compound	space group	theory	result
Au₃NiAl₉	P6₃/mmc	ML-r²SCAN, quasi-harmonic to first order	mean linear thermal expansion at 300 K by r2SCAN 11.6 10⁻⁶/K
V₄TiB₆	Cmmm	ML-DFT (r2SCAN)	mean linear thermal expansion at 300 K 5.3 ppm/K
AgNdLi₂OTeS	Pmmn	ML-DFT (r2SCAN)	mean linear thermal expansion at 300 K 19.7 ppm/K
Al₈In₄Mg	P3̄m1	ML-DFT (r2SCAN)	mean linear thermal expansion at 300 K 20.9 ppm/K
TlSbO₄	Cmmm	ML-r²SCAN, quasi-harmonic to first order	mean linear thermal expansion at 300 K by r2SCAN 4.6 10⁻⁶/K
Zn₂CdMgTe₄	I4̄	ML-r²SCAN+rVV10	mean linear thermal expansion at 300 K 6.7 ppm/K
CuCoLaAs₂	P4/nmm	ML-r²SCAN, quasi-harmonic to first order	mean linear thermal expansion at 300 K by r2SCAN 14.3 10⁻⁶/K
diindium pentatelluride	I4/m	ML-r²SCAN+rVV10	mean linear thermal expansion at 300 K 12.7 ppm/K
Co₇Nb	P6̄m2	ML-DFT (r2SCAN)	mean linear thermal expansion at 300 K 12.2 ppm/K
LaScO3	Pnma	ML-r²SCAN, quasi-harmonic to first order	mean linear thermal expansion at 300 K by r2SCAN 7.6 10⁻⁶/K
Ti₄SiRh₂	Cmcm	ML-r²SCAN, quasi-harmonic to first order	mean linear thermal expansion at 300 K by r2SCAN 8.6 10⁻⁶/K
Y₂Si₂B₂Ir₃Rh₃	P4/m	ML-DFT (r2SCAN)	mean linear thermal expansion at 300 K 7.5 ppm/K
Ga₇Gd₂	R3̄m	ML-r²SCAN, quasi-harmonic to first order	mean linear thermal expansion at 300 K by r2SCAN 16.8 10⁻⁶/K
dihafnium nitride	I4₁/amd	ML-DFT (r2SCAN)	mean linear thermal expansion at 300 K 5.3 ppm/K
CrSc₆S₈	I4/mmm	ML-DFT (r2SCAN)	mean linear thermal expansion at 300 K 12.2 ppm/K
Nb3AlLa8	P6/mmm	ML-r²SCAN, quasi-harmonic to first order	mean linear thermal expansion at 300 K by r2SCAN 10.1 10⁻⁶/K